Surrogate-model predictions

## Cmcm TaB(001) on a Pm-3m SrZrO3(110) substrate
ML-predicted r²SCAN+rVV10 results
remark: this method failed a lab check: work of separation
work of separation per unit area: 1.99 J m-2